Neural-network predictions (not calculations).

Calculations on amorphous Zn42Sn39Zr19 oxide with ML-r2SCAN (remark: a learned potential made the glass) yield a static dielectric constant ε_0 of 16.2.